- Cu3HfS4 [Imm2, No. 44]: ML-DFT-r2SCAN compression modulus 71 GPa
- MnNi3Al4 [P4/mmm]: ML-DFT-r2SCAN compression modulus 147 GPa
- ScAl12SiN5O14 [Cm, No. 8]: ML-DFT-r2SCAN compression modulus 199 GPa
- Lu3(SeO3)4F [P6_3, No. 173]: ML-DFT-r2SCAN compression modulus 53 GPa
- Ca2PtRuGaAs3 [P3m1, No. 156]: ML-r²SCAN+rVV10 compression modulus 85 GPa
- BaCu3Si [Pmma, No. 51]: ML-DFT-r2SCAN compression modulus 64 GPa
- Sr12Ge2Se3S13 [C2, No. 5]: ML-r²SCAN+rVV10 compression modulus 45.0 GPa
- CaPdPt2O6 [Cmmm, No. 65]: ML-DFT-r2SCAN compression modulus 203 GPa